Estimated by a model fitted to DFT

hexagonal Co(0001) on a monoclinic CuAl(001) substrate
functional: ML-predicted r2SCAN+rVV10
work per unit area to separate the interface into two free surfaces: 3.36 J m-2

rhombohedral Y2C(0001) on a tetragonal Co2B(211) substrate
functional: ML-predicted r2SCAN+rVV10
work per unit area to separate the interface into two free surfaces: 3.53 J m-2

C15 HfMo2(100) on a B2 VTc(111) substrate
functional: ML-predicted r2SCAN+rVV10
work per unit area to separate the interface into two free surfaces: 5.52 J m-2

cubic TiN(100) on a monoclinic XeF3(11-1) substrate
functional: ML-predicted r2SCAN+rVV10
remark: this method failed a lab check: work of separation
work per unit area to separate the interface into two free surfaces: 5.21 J m-2

1:2 ordered perovskite Ba3MgNb2O9(01-11) on a tetragonal AlInAs2(100) [zincblende (110)] substrate
functional: ML-predicted r2SCAN+rVV10
work per unit area to separate the interface into two free surfaces: 0.94 J m-2

L21 Co2FeAl(100) on a cubic Ge(100) substrate
functional: ML-predicted r2SCAN+rVV10
remark: this method failed a lab check: work of separation
work per unit area to separate the interface into two free surfaces: 3.89 J m-2

orthorhombic CsPbBr3(010) on a cubic ZnGa2O4(100) substrate
functional: ML-predicted r2SCAN+rVV10
work per unit area to separate the interface into two free surfaces: 1.07 J m-2

Cmc21 Mg2PN3(100) on Fdd2 PtF4(100)
functional: ML-predicted r2SCAN+rVV10
work per unit area to separate the interface into two free surfaces: 1.88 J m-2

P-43m Cu3VSe4(100) on Fm-3m LiF(100)
functional: ML-predicted r2SCAN+rVV10
work per unit area to separate the interface into two free surfaces: 0.42 J m-2

Ta(110)/OsB2(210) (ruthenium diboride structure) stack
functional: ML-predicted r2SCAN+rVV10
remark: this method has passed no lab check, and failed one on pairs that react
reversible work per unit area to separate the interface into two free surfaces: 5.02 J m-2

F-43m YNiBi(110) on C2/m BaBiO3(010)
functional: ML-predicted r2SCAN+rVV10
work per unit area to separate the interface into two free surfaces: 2.89 J m-2

Pm-3m Na3OCl(100) on Fd-3m Si(100)
functional: ML-predicted r2SCAN+rVV10
work per unit area to separate the interface into two free surfaces: 1.75 J m-2

Fm-3m NdS(100) on Immm Nb3B4(001)
functional: ML-predicted r2SCAN+rVV10
work per unit area to separate the interface into two free surfaces: 2.07 J m-2

hexagonal Pd2Si(10-10) on a cubic RbCaF3(110) substrate
functional: ML-predicted r2SCAN+rVV10
remark: this method failed a lab check: work of separation
work per unit area to separate the interface into two free surfaces: 0.74 J m-2

La(111)/TiB(210) (FeB structure) stack
functional: ML-predicted r2SCAN+rVV10
remark: this method has passed no lab check, and failed one on pairs that react
reversible work per unit area to separate the interface into two free surfaces: 2.75 J m-2

Mg(0001)/Hf-terminated HfB2(0001) (aluminium diboride structure) stack
functional: ML-predicted r2SCAN+rVV10
remark: this method has passed no lab check, and failed one on pairs that react
reversible work per unit area to separate the interface into two free surfaces: 2.63 J m-2

A15 Nb3Au(100) on an orthorhombic Y3Ge4(001) substrate
functional: ML-predicted r2SCAN+rVV10
work per unit area to separate the interface into two free surfaces: 3.28 J m-2

tetragonal Nb4O5(100) on a tetragonal FePt(101) substrate
functional: ML-predicted r2SCAN+rVV10
work per unit area to separate the interface into two free surfaces: 3.57 J m-2

Au(111)/TiB(210) (FeB structure) stack
functional: ML-predicted r2SCAN+rVV10
remark: this method has passed no lab check, and failed one on pairs that react
reversible work per unit area to separate the interface into two free surfaces: 2.88 J m-2

P63/mmc Ti2GaN(10-10) on Immm Nb3B4(001)
functional: ML-predicted r2SCAN+rVV10
work per unit area to separate the interface into two free surfaces: 3.6 J m-2

tetragonal BaWO4(001) on a cubic ZnGa2O4(100) substrate
functional: ML-predicted r2SCAN+rVV10
work per unit area to separate the interface into two free surfaces: 1.63 J m-2

Ru(0001)/Ti2N(110) (anti-rutile structure) stack
functional: ML-predicted r2SCAN+rVV10
remark: this method has passed no lab check, and failed one on pairs that react
reversible work per unit area to separate the interface into two free surfaces: 3.95 J m-2

cubic ZrN(100) on a cubic LaNi2(100) substrate
functional: ML-predicted r2SCAN+rVV10
work per unit area to separate the interface into two free surfaces: 2.15 J m-2

trigonal Sb2Te(0001) on a trigonal SnS2(0001) substrate
functional: ML-predicted r2SCAN+rVV10
remark: this method failed a lab check: work of separation
work per unit area to separate the interface into two free surfaces: 0.27 J m-2

Pm-3m Ba3SnO(100) on P63/mmc AuSn(0001)
functional: ML-predicted r2SCAN+rVV10
work per unit area to separate the interface into two free surfaces: 2.14 J m-2

Pnma Ru2Si(010) on Pa-3 PdAs2(110)
functional: ML-predicted r2SCAN+rVV10
work per unit area to separate the interface into two free surfaces: 2.62 J m-2

cubic Si(111) on a scheelite CaWO4(101) substrate
functional: ML-predicted r2SCAN+rVV10
work per unit area to separate the interface into two free surfaces: 0.97 J m-2

hexagonal NbAu2(11-20) on a fcc Pd(111) substrate
functional: ML-predicted r2SCAN+rVV10
work per unit area to separate the interface into two free surfaces: 4.04 J m-2

fcc Co(111) on an orthorhombic Ca3VN3(010) substrate
functional: ML-predicted r2SCAN+rVV10
remark: this method failed a lab check: work of separation
work per unit area to separate the interface into two free surfaces: 1.32 J m-2

tetragonal WSi2(110) on a tetragonal FePt(001) substrate
functional: ML-predicted r2SCAN+rVV10
work per unit area to separate the interface into two free surfaces: 4.64 J m-2

P42/n Ag4SiO4(101) on Pnma GeSe(100)
functional: ML-predicted r2SCAN+rVV10
work per unit area to separate the interface into two free surfaces: 0.97 J m-2

rutile IrO2(101) on a fluorite-type PtIn2(111) substrate
functional: ML-predicted r2SCAN+rVV10
work per unit area to separate the interface into two free surfaces: 1.57 J m-2